Estimates for ideal, clean interfaces

With ML-predicted r2SCAN+rVV10, we obtain for P63/mmc MgMoN2(10-12) on F-43m TiPtGe(100) a work of separation of 2.6 J/m².